Estimated by a model fitted to DFT

## Pnma TiB(001) on Fm-3m KCl(100)
estimated r2SCAN+rVV10 results
remark: this method failed a lab check: work of separation
ideal work of separation: 0.7 J m⁻²

## Ti(0001) on MgAl2O4(001) (spinel structure)
estimated r2SCAN+rVV10 results
remark: this method failed a lab check: a work of adhesion's change between two substrates
ideal work of separation: 1.57 J m⁻²

## tetragonal TaO₂(101)/HfO₂(210) [Pca2₁]
estimated r2SCAN+rVV10 results
remark: this method failed a lab check: work of separation
ideal work of separation: 2.3 J m⁻²

## orthorhombic V₂C(010)/tetragonal Mo₅Si₃(110)
estimated r2SCAN+rVV10 results
ideal work of separation: 4.99 J m⁻²

## orthorhombic Cu₃Al(021)/cubic Na(100)
estimated r2SCAN+rVV10 results
ideal work of separation: 1.34 J m⁻²

## CaCO₃(101̄4) covered by Ir(001)
estimated r2SCAN+rVV10 results
remark: this method failed a lab check: a work of adhesion's change between two substrates
ideal work of separation: 0.9 J m⁻²

## orthorhombic Ru₂Si(100)/monoclinic TaSe₃(101̄)
estimated r2SCAN+rVV10 results
ideal work of separation: 1.61 J m⁻²

## tetragonal CoPt(101)/TiO₂(112) [I4₁/amd]
estimated r2SCAN+rVV10 results
remark: this method failed a lab check: work of separation
ideal work of separation: 0.8 J m⁻²